ML-r2SCAN predicts that the (11$\bar{2}$0) face of YMgAu$_2$Zn$_2$ [P$\bar{3}$m1, no. 164] has a vacuum work function of 4.03 eV.

ML-r²SCAN+rVV10 predicts that the (111) face of MoB [Cmcm, no. 63] has a vacuum work function of 4.81 eV.

ML-PBEsol predicts that the (312) face of Ti$_6$NbSb [Pm$\bar{3}$, no. 200] has a vacuum work function of 3.67 eV.

ML-PBEsol predicts that the (10-13) surface of AuWN2 [P63/mmc] has a vacuum work function of 5.20 eV.

ML-r2SCAN predicts that the (110) face of Y$_6$Ag$_2$Al [Immm, no. 71] has a vacuum work function of 3.38 eV.

ML-r2SCAN gives the (130) face of Y$_3$Au$_2$In$_9$ [Immm, no. 71] a vacuum work function of 4.05 eV.

ML-r2SCAN gives the (001) face of LiScBe$_9$ [C2/m, no. 12] a vacuum work function of 3.81 eV.

ML-r2SCAN gives the (130) face of CoW$_2$Ge$_4$ [Immm, no. 71] a vacuum work function of 4.58 eV.